Estimates from a network trained on simulations (not calculations).

We ran ML-DFT (r2SCAN) on La5YN5 in P-62m and found that its ΔHf is -1.46 eV atom⁻¹. We ran ML-DFT (r2SCAN) on monoclinic Al1 Au5 Ga8 Rh1 in Pm and found that its ΔHf is -0.29 eV atom⁻¹. We ran ML-r2SCAN+rVV10 on Sr2GaSi in P21/m and found that its ΔHf is -0.54 eV atom⁻¹. We ran ML-r2SCAN+U on triclinic Al4 B1 Cr3 F22 in P-1 and found that its ΔHf is -3.42 eV atom⁻¹. We ran ML-r2SCAN+rVV10 on BaSr2CaSnOS4 in Cmc21 and found that its ΔHf is -2.21 eV atom⁻¹. When Ca3La3Sc3Fe4Sn3O24 in P21 is calculated with ML-r2SCAN+U, the ΔHf is -2.88 eV atom⁻¹. When Li4N5 in I-4m2 is calculated with ML-DFT (r2SCAN), the ΔHf is -0.38 eV atom⁻¹. We ran ML-DFT (r2SCAN) on hexagonal Cu4 O12 Rb2 Si4 Zn1 in P6_3/mmc and found that its ΔHf is -2.10 eV atom⁻¹. When orthorhombic Ag2 Lu1 Pd1 in Pmmn is calculated with ML-DFT (r2SCAN), the ΔHf is -0.49 eV atom⁻¹. When monoclinic Ac1 K4 O12 Pa3 in C2/m is calculated with ML-r2SCAN+U, the ΔHf is -3.17 eV atom⁻¹. We ran ML-hybrid DFT (HSE06) on triclinic Al3 O7 Sb1 in P1 and found that its ΔHf is -2.56 eV atom⁻¹. When trigonal In2 O1 Te2 in P-3m1 is calculated with ML-hybrid DFT (HSE06), the ΔHf is -0.65 eV atom⁻¹.